1. Ge(TeO3)2 (P21/c): ML-DFT (r2SCAN) linear pressure coefficient of Eg -29 meV/GPa
2. amorphous Ge60S18Sb6Te16: ML-r²SCAN+rVV10 (remark: a learned potential made the glass) average bond length 2.520 Å